Properties predicted by machine learning for known or invented materials

[an ML model of a dielectric-dependent hybrid + spin-orbit coupling] NaNbO3/NaTaO3 on SrTiO3(001) (remark: this method failed a lab check): electron barrier from the first layer into the second = 0.75 eV
[ML-DFT (r2SCAN)] Ge in the Pd matrix (T = 400 K): free energy of segregation to grain boundaries = -0.63 eV
[ML-DFT (r2SCAN)] Mg5Zn(001) (space group No. 65): surface energy = 0.73 J/m2
[ML-DFT (r2SCAN)] LaCuOS (space group P4/nmm), (001) surface, from the bulk band edges: ionization energy = 4.92 eV
[ML-r2SCAN+rVV10 with HSE06 band edges] Pnma TiSi(001) on Fm-3m MgO(100) (remark: this method failed a lab check): electron barrier = 2.82 eV
[ML-HSE06 + spin-orbit coupling] InxAl1−xSb (x = 0.625)/In0.4375Al0.375Ga0.1875Sb on a (001) In0.75Ga0.25Sb substrate (remark: this method failed a lab check): hole barrier from the first layer into the second = -0.06 eV
[ML-r2SCAN+D3] non-crystalline germanium-antimony-sulfur (31 at.% Ge, 20 at.% Sb and 49 at.% S) (remark: a learned potential made the glass): predicted gap without tail states = 1.52 eV
[ML-r2SCAN+rVV10 with HSE06 band edges] Ag(100)/1L-WSi2N4 (remark: this method failed a lab check): electron barrier = 0.61 eV
[ML-r2SCAN+U] K3BiO3 (space group No. 176): mean electron mass = 1.77 m_e
[ML-DFT (r2SCAN)] BaSr2Fe3P6Pt3(105) (space group No. 119): surface energy = 0.86 J/m2
[ML-DFT (r2SCAN)] crystalline WRuC2 on amorphous HfO2 (remark: a learned potential made the glass; this method failed a lab check): effective work function = 4.43 eV
[ML-RPBE] LiY2Bi20Cu12O24Ge10(001) (space group No. 99): adsorption energy of CO by RPBE = -0.31 eV